Machine-learning estimates, not calculations

We ran surrogate HSE06 on a pair made of a substitutional I impurity at the Te site and interstitial vanadium in cadmium telluride CdTe (remark: shallow levels aren't counted) and found that its transition level ε(2+/+) measured down from the CBM is 0.41 eV.
When the Se–vacancy complex (Se(O)–Vac(O)) in ferroelectric orthorhombic HfO2 is calculated with surrogate HSE06 (remark: shallow levels aren't counted), the transition level ε(4+/2+) measured down from the CBM is 4.66 eV.
We ran ML-estimated HSE06 on the Re–vacancy complex (Re(Ga)–Vac(Ga)) in gallium arsenide GaAs (remark: shallow levels aren't counted) and found that its transition level ε(-/2-) measured down from the CBM is 0.32 eV.
We ran ML-estimated HSE06 on interstitial Be next to interstitial O in bixbyite In2O3 (space group Ia-3) (remark: shallow levels aren't counted) and found that its transition level ε(2+/0) measured down from the CBM is 1.16 eV.
We ran ML-predicted HSE06 on the B–C complex (B(Mg)–C(i)) in magnesium oxide MgO (remark: shallow levels aren't counted) and found that its transition level ε(2+/+) measured down from the CBM is 3.75 eV.
When C on O's site next to interstitial vanadium (V, which isn't a vacancy) in hexagonal La2O3 (space group P-3m1) is calculated with ML-estimated HSE06 (remark: shallow levels aren't counted), the transition level ε(5+/3+) measured down from the CBM is 3.07 eV.
We ran ML-predicted HSE06 on the P–C complex (P(B)–C(i)) in h-BN (remark: shallow levels aren't counted) and found that its transition level ε(-/2-) measured down from the CBM is 0.22 eV.
When the Mg–Cl complex (Mg(Ti)–Cl(i)) in rutile (TiO2) is calculated with ML-estimated HSE06 (remark: shallow levels aren't counted), the transition level ε(-/2-) measured down from the CBM is 1.2 eV.
When the Mn–Na complex (Mn(Ga)–Na(Ga)) in gallium nitride GaN is calculated with surrogate HSE06 (remark: shallow levels aren't counted), the transition level ε(0/-) measured down from the CBM is 1.92 eV.
When the Sc–Te complex (Sc(Si)–Te(C)) in beta-SiC is calculated with ML-estimated HSE06 (remark: shallow levels aren't counted), the transition level ε(2+/+) measured down from the CBM is 2.2 eV.